Estimates, from a fitted model

Columns: ML-estimated average volume per atom [Å³]; ML-estimated Debye temperature θ_D [K]; ML-estimated thermal conductivity [W/(cm K)]
Yb4.8Ti0.2Al3 | 27.3, 200, 0.014
KH14C6N2Cl3O8 | 10.83, 280, 0.012
EuP2Au2 | 19.64, 200, 0.09
Yb2SeO6 | 12.23, 380, 0.042
Bi8Ni8SeI | 21.3, 170, 0.09
ReBi3O8 (P2_13, no. 198) | 14.88, 240, 0.012
SnYb3 | 31.6, 170, 0.013
ZnMo2PdO8 | 13.90, 320, 0.027
MoBa3O3 | 22.2, 230, 0.010
GaB2H4S2N3 | 12.36, 350, 0.033
HoRh2As2 | 17.08, 290, 0.15
MoH12C5S2Cl3N | 12.24, 240, 0.019
CoCs7PC2O8 | 23.6, 170, 0.0070
SiTeLi9C3OF5 | 11.91, 430, 0.019
C20H30FO3 | 8.56, 270, 0.027
Bi1.8Sn0.2Pd | 24.7, 160, 0.15